formula & symmetry & method & estimated Eg [eV] \\
\hline
Ca3ScPt12 & P4/mmm & ML-r2SCAN meta-GGA & 0.0 \\
Ca₂SrMoO₆ & #12 & ML-r2SCAN meta-GGA & 2.7 \\
CoRhS₃ & #148 & ML-r2SCAN meta-GGA & 0.3 \\
Ca₂La₃Ag₃Sn₆Pd₁₀ & #65 & ML-r2SCAN meta-GGA & 0.0 \\